Estimates for ideal, clean interfaces

Crystal & Method & Remark & Work of separation W$_{sep}$ [J m-2] \\
\hline
Na(111) (Im$\bar{3}$m)/Mg$_2$GeO$_4$(111) (Fd$\bar{3}$m) & estimated r2SCAN+rVV10 & this method failed a lab check: work of separation & 2.08 \\
4H SiC(0001)B/K$_3$Bi(0001) (P6$_3$/mmc) & estimated r2SCAN+rVV10 & - & 1.76 \\